Estimates, from a fitted model

# ML-estimated microhardness [GPa]; ML-estimated bulk modulus [GPa]; ML-estimated Debye characteristic temperature [kelvin]; ML-estimated highest zone-centre phonon frequency [cm⁻¹]; ML-estimated formation energy [eV/atom]
CuYSrS3 (Pnma) | 2.88 62 307 300 -1.9
ZnAs4 | 4.13 54 274 268 -0.13
HfNb0.41V0.59Ta | 4.19 137 197 249 -0.06
HfTi2Co2Pd2Pb4 | 4.17 114 237 247 -0.32
PdRuCoV | 3.38 223 436 250 -0.15
V2RbSe3 | 2.38 37.1 207 280 -1.1
Ta0.95Cr0.05C0.94 | 22.8 342 578 637 -0.70
Ba0.9Ni0.1Se | 1.92 39.7 198 184 -2.1